Estimated by a model fitted to DFT

Nb (110) coating on B-terminated NbB2 (0001) by estimated r²SCAN+rVV10 (remark: this method has passed no lab check, and failed one on pairs that react) => work of separation 6.19 J/m²
KMnF3 (100) grown on NdS2 (010) by estimated r²SCAN+rVV10 => work of separation 0.97 J/m²